* amorphous 33.3La2O3-37.3TiO2-29.3ZnO (mol%): ML-r2SCAN with HSE06's shift (remark: a learned potential made the glass; this method failed a lab check) estimated Tauc bandgap Eg 4.5 eV
* a-La0.45Zr0.31Te0.24O1.335N0.293: ML-r2SCAN with HSE06's shift (remark: a learned potential made the glass; this method failed a lab check) estimated Tauc bandgap Eg 3.3 eV